Ag1 Cd3 Sc5 Sr1 (space group Cmm2) | ML-r²SCAN | B: 55 GPa